Surrogate-model predictions

We ran estimated hybrid DFT (HSE06) on a nearest-neighbor H_i–P_Hf pair in monoclinic ordered Hf0.5Zr0.5O2 (Pc, monoclinic) (long-range-ordered alloy) and found that its E_bind for neutral defects (positive if bound) is 3.48 eV. We ran estimated hybrid DFT (HSE06) on Br on O's site next to C on O's site in alpha-quartz SiO2 (P3221) and found that its E_bind for Br_O^{-} + C_O^{2-} → (Br_O–C_O)^{3-} (positive if bound) is -0.17 eV.